Estimates for ideal, clean interfaces

{"compound": "hexagonal InN(112̄0) grown on cubic CsF(100)", "method": "ML-predicted r2SCAN+rVV10", "work of separation [J/m²]": 0.83}
{"compound": "Cmcm YSi(010) on Im-3m W(111)", "method": "ML-predicted r2SCAN+rVV10", "work of separation [J/m²]": 3.52}
{"compound": "cubic ZrOS(100) grown on cubic SiGe(110)", "method": "ML-predicted r2SCAN+rVV10", "work of separation [J/m²]": 1.67}
{"compound": "Pnma PtSi(011) on C2/c Cu6Sn5(001)", "method": "ML-predicted r2SCAN+rVV10", "work of separation [J/m²]": 2.07}
{"compound": "Pbcn FeAl3Si2(001) on Immm V3B4(001)", "method": "ML-predicted r2SCAN+rVV10", "work of separation [J/m²]": 4.54}
{"compound": "P4/mmm MnAl(001) on P-3m1 Ta2C(01-11)", "method": "ML-predicted r2SCAN+rVV10", "work of separation [J/m²]": 3.95}
{"compound": "marcasite-type CuSe₂(101) grown on monoclinic Co₂Al₉(001)", "method": "ML-predicted r2SCAN+rVV10", "work of separation [J/m²]": 2.26}
{"compound": "orthorhombic BaAu₂P₄(001) grown on TiO₂(101) [I4₁/amd]", "method": "ML-predicted r2SCAN+rVV10", "work of separation [J/m²]": 0.66}
{"compound": "hexagonal Zr₅Si₃(101̄0) grown on cubic LaPt₂(110)", "method": "ML-predicted r2SCAN+rVV10", "work of separation [J/m²]": 3.99}
{"compound": "P63/mmc Cr2AlC(0001) on Pnma BaCl2(100)", "method": "ML-predicted r2SCAN+rVV10", "remark": "this method failed a lab check: work of separation", "work of separation [J/m²]": 0.71}
{"compound": "P-3m1 SiTe2(10-10) on Fm-3m LiI(111)", "method": "ML-predicted r2SCAN+rVV10", "remark": "this method failed a lab check: work of separation", "work of separation [J/m²]": 0.23}
{"compound": "Sb(0001) in contact with Mo₂N(100)", "method": "ML-predicted r2SCAN+rVV10", "remark": "this method has passed no lab check, and failed one on pairs that react", "work of separation [J/m²]": 1.46}
{"compound": "tetragonal V₅Si₃(110) grown on tetragonal Mo₅Si₃(110)", "method": "ML-predicted r2SCAN+rVV10", "work of separation [J/m²]": 5.91}
{"compound": "Cmcm Hf3AlN(001) on I4/mmm TiAl3(112)", "method": "ML-predicted r2SCAN+rVV10", "work of separation [J/m²]": 2.97}
{"compound": "Y(0001) in contact with Na₂O(111)", "method": "ML-predicted r2SCAN+rVV10", "remark": "this method failed a lab check: a work of adhesion's change between two substrates", "work of separation [J/m²]": 0.67}
{"compound": "Pnma HfSi(001) on P-3m1 TiTe2(0001)", "method": "ML-predicted r2SCAN+rVV10", "work of separation [J/m²]": 1.15}
{"compound": "Im-3m Cr(111) on P4132 Nb3Al2C(100)", "method": "ML-predicted r2SCAN+rVV10", "work of separation [J/m²]": 3.99}
{"compound": "NaCl-type ThGe(100) grown on tetragonal Sr₄As₂O(001)", "method": "ML-predicted r2SCAN+rVV10", "remark": "this method failed a lab check: work of separation", "work of separation [J/m²]": 0.71}
{"compound": "MAX-phase Ti₂AlN(0001) grown on fcc Pt(100)", "method": "ML-predicted r2SCAN+rVV10", "work of separation [J/m²]": 6.58}
{"compound": "P4/mmm FePt(101) on I4/mcm Zr2Si(001)", "method": "ML-predicted r2SCAN+rVV10", "work of separation [J/m²]": 4.04}
{"compound": "Zr(0001) in contact with Nb-terminated NbB₂(0001)", "method": "ML-predicted r2SCAN+rVV10", "remark": "this method has passed no lab check, and failed one on pairs that react", "work of separation [J/m²]": 4.58}
{"compound": "tetragonal Nb₄O₅(101) grown on orthorhombic ZrPtGe(001)", "method": "ML-predicted r2SCAN+rVV10", "work of separation [J/m²]": 2.9}
{"compound": "hexagonal PtSn(101̄0) grown on rhombohedral PdCoO₂(011̄2)", "method": "ML-predicted r2SCAN+rVV10", "work of separation [J/m²]": 1.44}
{"compound": "Rh(001) in contact with V₂O₅(001)", "method": "ML-predicted r2SCAN+rVV10", "remark": "this method failed a lab check: a work of adhesion's change between two substrates", "work of separation [J/m²]": 1.23}